## Pt(111) [Fm-3m] grown on IrAs3(100) [Im-3]
ML-r²SCAN+rVV10 results
remark: this method failed a lab check
work of separation: 2.77 J/m²

## VRh3(110) [Pm-3m] grown on CoPt(100) [P4/mmm]
ML-r²SCAN+rVV10 results
remark: this method failed a lab check
work of separation: 5.23 J/m²